Rough figures, taken from calculations and perturbed at random.

The approximate r²SCAN+rVV10 with HSE06 band edges VBO (Te − NiO) for the Te(101̄0) [P3₁21]/NiO(100) [Fm3̄m] interface is 1.7 eV.
Method: approximate r²SCAN+rVV10 with HSE06 band edges; property: VBO (Cu₃VSe₄ − CeO₂); structure: the Cu₃VSe₄(110) [P4̄3m]/CeO₂(110) [Fm3̄m] interface; value: 2.06 eV.
If you need the VBO (Ag₂O − Nb₂O₅) for the Ag₂O(110) [Pn3̄m]/Nb₂O₅(001) [C2/c] interface, approximate r²SCAN+rVV10 with HSE06 band edges gives 1.87 eV.
For the VBO (LuVO₄ − BeS) of the LuVO₄(100) [I4₁/amd]/BeS(111)B [F4̄3m] interface, approximate r²SCAN+rVV10 with HSE06 band edges yields about -3.42 eV.
What does approximate r²SCAN+rVV10 with HSE06 band edges give for the VBO (La₂SiO₅ − MgSe₂) of the La₂SiO₅(010) [P2₁/c]/MgSe₂(100) [Pa3̄] interface? -1.89 eV.
In the case of F-43m InSb(110) on P-4m2 AlInP2(112) [zincblende (110)], the VBO (InSb − AlInP₂) from approximate r²SCAN+rVV10 with HSE06 band edges is 1.20 eV.
Using approximate r²SCAN+rVV10 with HSE06 band edges, we find that the VBO (CuAlSe₂ − SnTe) for I-42d CuAlSe2(110) on Fm-3m SnTe(110) is -1.2 eV.
At the approximate r²SCAN+rVV10 with HSE06 band edges level, the VBO (Si₃N₄ − BaSe₃) for the Si₃N₄(101̄0) [P6₃/m]/BaSe₃(101) [P4̄2₁m] interface is -1.24 eV.
